Estimates, from a fitted model

Each compound, then its ML-estimated band gap [eV]
Zn0.58Cd0.42Se: 2.2
Na2S3Pt: 1.5
Mg1.94Sc0.06RuO4: 1.2
AgPS2: 2.5
CeEu2.4Sr0.6P3 (P63/mmc): 0.52
KZn2GaS4: 3.5
FeN0.99P0.01: 0.64
Li0.1Na0.9AsSe2: 1.7